Machine-learning estimates, not calculations

According to ML-estimated r2SCAN+rVV10, a 1T-PtTe2(0001)/trigonal MgBr2(0001) stack (remark: this method failed a lab check: work of separation) has a work per unit area to separate the interface into two free surfaces of 0.2 J m-2.
According to ML-estimated r2SCAN+rVV10, a fluorite-type PtIn2(111)/hexagonal Al5C3N(0001) stack (remark: this method failed a lab check: work of separation) has a work per unit area to separate the interface into two free surfaces of 0.68 J m-2.
According to ML-estimated r2SCAN+rVV10, a monoclinic TaSb2(001)/fcc Pd(111) stack has a work per unit area to separate the interface into two free surfaces of 4.13 J m-2.
At the ML-estimated r2SCAN+rVV10 level, P-3m1 TiSe2(0001) on P6/mmm ThIr5(0001) shows a work per unit area to separate the interface into two free surfaces of 1.92 J m-2.
According to ML-estimated r2SCAN+rVV10, Fm-3m Al(100) on R-3m RbSmSe2(10-14) (remark: this method failed a lab check: work of separation) has a work per unit area to separate the interface into two free surfaces of 0.58 J m-2.
At the ML-estimated r2SCAN+rVV10 level, Y2Si2O7(111) covered by Ce(111) (remark: this method failed a lab check: a work of adhesion's change between two substrates) shows a reversible work per unit area to separate the interface into two free surfaces of 1.51 J m-2.
According to ML-estimated r2SCAN+rVV10, an orthorhombic LiC(011)/HfO2(010) [Pbca] stack has a work per unit area to separate the interface into two free surfaces of 1.51 J m-2.
At the ML-estimated r2SCAN+rVV10 level, a hexagonal AlB2(10-12)/tetragonal Y2BiO2(101) stack shows a work per unit area to separate the interface into two free surfaces of 1.45 J m-2.
According to ML-estimated r2SCAN+rVV10, a tetragonal NbPd3(001)/perovskite KMgH3(110) stack (remark: this method failed a lab check: work of separation) has a work per unit area to separate the interface into two free surfaces of 1.97 J m-2.
According to ML-estimated r2SCAN+rVV10, a tetragonal NbAs(001)/orthorhombic Ca2Sn(100) stack (remark: this method failed a lab check: work of separation) has a work per unit area to separate the interface into two free surfaces of 1.91 J m-2.
At the ML-estimated r2SCAN+rVV10 level, a tetragonal FePd(101)/cubic CuCl(110) stack (remark: this method failed a lab check: work of separation) shows a work per unit area to separate the interface into two free surfaces of 1.11 J m-2.
At the ML-estimated r2SCAN+rVV10 level, a bcc Mo(100)/hexagonal Ti2GaC(0001) stack shows a work per unit area to separate the interface into two free surfaces of 4.39 J m-2.
According to ML-estimated r2SCAN+rVV10, a ZrSi2-type HfGe2(021)/rhombohedral RbSmS2(0001) stack (remark: this method failed a lab check: work of separation) has a work per unit area to separate the interface into two free surfaces of 0.31 J m-2.
At the ML-estimated r2SCAN+rVV10 level, a fcc Co(100)/rhombohedral NaInS2(10-14) stack (remark: this method failed a lab check: work of separation) shows a work per unit area to separate the interface into two free surfaces of 1.7 J m-2.
According to ML-estimated r2SCAN+rVV10, a hexagonal Re(0001)/monoclinic Al2O3(100) stack (remark: this method failed a lab check: work of separation) has a work per unit area to separate the interface into two free surfaces of 0.86 J m-2.
According to ML-estimated r2SCAN+rVV10, Im-3m Nb(110) on F-43m BeTe(111)A (remark: this method failed a lab check: work of separation) has a work per unit area to separate the interface into two free surfaces of 2.1 J m-2.